Surrogate-model predictions for real and hypothetical materials (not simulated directly).

| Crystal | Symmetry | Functional | Remark | Result |
|---|---|---|---|---|
| YPd6P4 | P-6m2, hexagonal | ML-r²SCAN | - | interband contribution to ε2 at 3 eV 11.4 |
| Rb3Ac3CeY3BO14 | P21, monoclinic | ML-r2SCAN + spin-orbit coupling | - | coefficient α of the linear-in-k spin splitting in the conduction band 0.0659 eV Å |
| Zn0.875Cd0.125S0.3125Se0.6875/AlAs on Si(001) | - | ML-HSE06 + spin-orbit coupling | - | estimated Eg(Zn0.875Cd0.125S0.3125Se0.6875) 2.19 eV |
| MgPd4H4 | I4/m, tetragonal | ML-r²SCAN | - | ωp,max 5.79 eV |
| Tl4O(O2) | Pm, monoclinic | ML-r²SCAN | - | atomic volume 19.8 Å3/atom |
| SrBi4Se9 | Cc, monoclinic | ML-r2SCAN+rVV10 | - | Debye temperature ΘD based on the mean phonon frequency ⟨ω⟩ 206 K |
| Zr15MnO32 | P1, triclinic | ML-r2SCAN+U and HSE06 | - | αe 64.2 Å³ per formula unit |
| RhAu2Pt2 | R-3m, rhombohedral | ML-r²SCAN | - | bulk resistivity × electron mean free path 8.2 ×10⁻¹⁶ Ω m² |
| NaInO2 | R-3m, rhombohedral | ML-r²SCAN | - | elastic modulus 158 GPa |
| Y2Pd9Cu | P4/mmm, tetragonal | ML-r²SCAN | - | bulk-to-shear modulus ratio 3.33 |
| hexagonal BaAgSb(0001)/orthorhombic FeP2(001) | - | ML-r2SCAN+rVV10 | - | interface dipole potential step ΔV -3.42 eV |
| P-3m1 PtSe2(0001) on Fdd2 Ba3P4(100) | - | ML-r2SCAN+rVV10 with HSE06 band edges | this method failed a lab check | φBp 0.58 eV |